# ML estimates (not simulated directly)

When Br1 F12 In1 Sc2 (R-3m) is calculated with ML-DFT-r2SCAN, the conduction-band effective mass is 3.4 m_e. When Cl4 I2 O6 Pb3 (C2/c) is calculated with ML-r2SCAN+U, the conduction-band effective mass is 1.51 m_e. We ran ML-r2SCAN+rVV10 on CsY10Dy4I18 (P-1) and found that its conduction-band effective mass is 1.37 m_e. When Cd3(C4O4)2(OH)2 (P1) is calculated with ML-r2SCAN+rVV10, the conduction-band effective mass is 2.62 m_e.